Surrogate-model predictions

Crystal	Space group	System	Functional	Remark	Result
diamond-cubic Ge	Fd-3m	Bi on Ge's site next to a vacancy of Ge	ML-predicted HSE06	shallow levels aren't counted	(2-/3-) thermodynamic transition level above the valence band edge 0.6 eV
α-Al2O3	R-3c	substitutional beryllium impurity at the aluminum site adjacent to a substitutional lanthanum impurity at the aluminum site	estimated HSE06	shallow levels aren't counted	(0/-) thermodynamic transition level above the valence band edge 1.74 eV
C	Fd-3m	substitutional germanium dopant adjacent to fluorine in an interstitial position	surrogate HSE06	-	complex binding energy (Fermi level in the middle of the gap, > 0 is attractive) -0.27 eV
zinc-blende AlAs	F-43m	substitutional boron impurity at the aluminum site adjacent to an aluminum-site vacancy	ML-estimated HSE06	shallow levels aren't counted	(-/2-) thermodynamic transition level below the conduction band edge 1.04 eV
monoclinic ZrO2	-	substitutional lanthanum impurity at the zirconium site adjacent to a substitutional sulfur impurity at the oxygen site	estimated HSE06	shallow levels aren't counted	(5+/3+) thermodynamic transition level below the conduction band edge 4.05 eV
HfZrO4	Pc	Cu on Zr's site next to Ga on Hf's site, an ordered alloy	ML-estimated HSE06	shallow levels aren't counted	(2-/3-) thermodynamic transition level above the valence band edge 2.03 eV
wurtzite GaN	-	substitutional hafnium impurity at the gallium site adjacent to a substitutional tin impurity at the gallium site	estimated HSE06	-	complex binding energy ((Hf_Ga-Sn_Ga)^0 from Hf_Ga^+ + Sn_Ga^+ + 2 e⁻, > 0 is attractive) -0.31 eV
β-Si3N4	-	substitutional iron impurity at the silicon site adjacent to a silicon antisite on the nitrogen site	estimated HSE06	-	complex binding energy (Fermi level at the valence band maximum, > 0 is attractive) 4.08 eV
alpha-quartz SiO2	P3221	Lu on Si's site next to Nb on Si's site	estimated HSE06	shallow levels aren't counted	(+/0) thermodynamic transition level below the conduction band edge 6.51 eV
BN	F-43m	substitutional iron impurity at the boron site adjacent to a boron-site vacancy	ML-HSE06	-	complex binding energy ((Fe_B-V_B)^0 from Fe_B^0 + V_B^0, > 0 is attractive) 1.4 eV
4H-SiC	-	substitutional indium impurity at the carbon site adjacent to chromium in an interstitial position	ML-estimated HSE06	-	complex binding energy ((In_C-Cr_i)^0 from In_C^- + Cr_i^+, > 0 is attractive) 1.13 eV
ZnSe	F-43m	Fe migration by the interstitial mechanism, zinc-blende, charge 0	surrogate r2SCAN	-	migration barrier 0.61 eV